crystalline Cd3TiN4 deposited on a-HfO2, interfacial oxygen 2 nm⁻²; ML-r2SCAN meta-GGA (remark: a learned potential made the glass; this method failed a lab check); Φ_m,eff: 4.2 eV
Ta3Ga on amorphous HfO2 with 4.5 O/nm² between them; ML-r2SCAN meta-GGA (remark: a learned potential made the glass; this method failed a lab check); Φ_m,eff: 4.1 eV
crystalline Ni3Ru on amorphous HfO2 with 2 O/nm² between them; ML-r2SCAN meta-GGA (remark: a learned potential made the glass; this method failed a lab check); Φ_m,eff: 4.9 eV
crystalline TiTaC2 on amorphous Al2O3 with 2 O/nm² between them; ML-r2SCAN meta-GGA (remark: a learned potential made the glass; this method failed a lab check); Φ_m,eff: 5.6 eV
crystalline Cd deposited on a-Al2O3, interfacial oxygen 2 nm⁻²; ML-r2SCAN meta-GGA (remark: a learned potential made the glass; this method failed a lab check); Φ_m,eff: 4.9 eV
crystalline Zr3NbN4 deposited on a-ZrO2, interfacial oxygen 2 nm⁻²; ML-r2SCAN meta-GGA (remark: a learned potential made the glass; this method failed a lab check); Φ_m,eff: 3.7 eV
largely disordered PbRe deposited on a-Al2O3, interfacial oxygen 4.5 nm⁻²; ML-r2SCAN meta-GGA (remark: a learned potential made the glass; this method failed a lab check); Φ_m,eff: 4.6 eV
largely disordered Zr3Ni deposited on a-HfSiO4, interfacial oxygen 4.5 nm⁻²; ML-r2SCAN meta-GGA (remark: a learned potential made the glass; this method failed a lab check); Φ_m,eff: 3.9 eV
Pt3Mg on amorphous ZrO2 with 7 O/nm² between them; ML-r2SCAN meta-GGA (remark: a learned potential made the glass; this method failed a lab check); Φ_m,eff: 5.5 eV
Pd3Ti deposited on a-SiO2; ML-r2SCAN meta-GGA (remark: a learned potential made the glass; this method failed a lab check); Φ_m,eff: 4.3 eV
largely disordered Pb3Ru deposited on a-ZrO2, interfacial oxygen 2 nm⁻²; ML-r2SCAN meta-GGA (remark: a learned potential made the glass; this method failed a lab check); Φ_m,eff: 4.4 eV
Bi3Ga deposited on a-HfSiO4; ML-r2SCAN meta-GGA (remark: a learned potential made the glass; this method failed a lab check); Φ_m,eff: 4.4 eV
largely disordered TaZn deposited on a-HfO2, interfacial oxygen 4.5 nm⁻²; ML-r2SCAN meta-GGA (remark: a learned potential made the glass; this method failed a lab check); Φ_m,eff: 4.0 eV
crystalline HfAlN2 deposited on a-Al2O3; ML-r2SCAN meta-GGA (remark: a learned potential made the glass; this method failed a lab check); Φ_m,eff: 3.4 eV
largely disordered Si3Sr deposited on a-Al2O3; ML-r2SCAN meta-GGA (remark: a learned potential made the glass; this method failed a lab check); Φ_m,eff: 3.4 eV
AlZr3 deposited on a-Al2O3; ML-r2SCAN meta-GGA (remark: a learned potential made the glass; this method failed a lab check); Φ_m,eff: 3.7 eV
crystalline W3Sc on amorphous HfSiO4 with 7 O/nm² between them; ML-r2SCAN meta-GGA (remark: a learned potential made the glass; this method failed a lab check); Φ_m,eff: 4.1 eV
crystalline TcOs deposited on a-ZrO2, interfacial oxygen 7 nm⁻²; ML-r2SCAN meta-GGA (remark: a learned potential made the glass; this method failed a lab check); Φ_m,eff: 5.2 eV
TiLa on amorphous HfSiO4; ML-r2SCAN meta-GGA (remark: a learned potential made the glass; this method failed a lab check); Φ_m,eff: 3.7 eV
CoPb deposited on a-ZrO2, interfacial oxygen 2 nm⁻²; ML-r2SCAN meta-GGA (remark: a learned potential made the glass; this method failed a lab check); Φ_m,eff: 4.4 eV
AuGa on amorphous Al2O3; ML-r2SCAN meta-GGA (remark: a learned potential made the glass; this method failed a lab check); Φ_m,eff: 4.2 eV
Ni3Al deposited on a-ZrO2; ML-r2SCAN meta-GGA (remark: a learned potential made the glass; this method failed a lab check); Φ_m,eff: 4.2 eV
IrTc on amorphous ZrO2; ML-r2SCAN meta-GGA (remark: a learned potential made the glass; this method failed a lab check); Φ_m,eff: 4.5 eV
Pd3Cu deposited on a-Al2O3; ML-r2SCAN meta-GGA (remark: a learned potential made the glass; this method failed a lab check); Φ_m,eff: 4.9 eV